Neither calculated nor measured, every value below is a machine-learned model's estimate of what the named method would find. Some random noise has been added.

Surrogate r²SCAN | S at an interstitial site at the triiron silicide/silicon(111) interface (remark: an idealized interface) | bulk-to-interface segregation energy | -2.26 eV
The pair binding energy for neutral pair from neutral constituents (energy cost of separating the pair) obtained with surrogate HSE for Mg on Al's site next to interstitial Ti in rhombohedral LaAlO3 (R-3c) is 5.0 eV.
The surrogate HSE data give the association energy (energy released on pairing, with all species neutral) for 1L-MoSe2 with an adsorbed B atom sitting right next to a single Sc atom replacing Mo as 2.47 eV.
For a gallium–zirconium defect pair (Ga_Ti–Zr_i) in rutile titania (P4_2/mnm, No. 136), the binding energy of the complex for neutral defects (positive = bound) expected from surrogate HSE is 3.8 eV.
As for the palladium-silicon pair (Pd_i–Si_B) in h-BN (P63/mmc), the binding energy E_b (neutral pair from neutral constituents, positive = bound) with surrogate HSE comes out at 1.6 eV.
If you need the dopant segregation energy for one Al atom in place of a host Si atom at the silicon(001) face beneath a layer of copper (remark: an idealized interface), surrogate r²SCAN gives -1.39 eV.
For the association energy for neutral pair from neutral constituents (isolated defects minus complex) of Sn on Si's site next to interstitial Au in zinc-blende SiGe (F-43m, an ordered alloy), surrogate HSE yields about 0.7 eV.
The surrogate HSE value of the Eb (neutral pair from neutral constituents, positive if bound) for interstitial Ta next to interstitial Ta in diamond-cubic Ge (Fd-3m) is about 2.0 eV.
Estimated binding energy (positive if they attract) (between neutral defects) for Ca on C's site next to interstitial Sc in C (Fd-3m) (surrogate HSE): 8.25 eV.
The predicted pairing energy for neutral defects (energy cost of separating the pair) for Cl on As's site next to Sb on As's site in zinc-blende GaAs (F-43m), using surrogate HSE, is 0.3 eV.
Surrogate r²SCAN segregation energy for an interstitial Fe atom at the junction of lanthanum and germanium(110) (remark: an idealized interface): -2.4 eV.
System: the tungsten(110)/andalusite-type Al2SiO5(001) interface after the addition of an amount of O equivalent to 1/3 ML (remark: this method failed a lab check: a work of adhesion's change between two substrates); functional: surrogate r2SCAN+rVV10; relaxed film-substrate work of separation: about 1.6 J m-2.
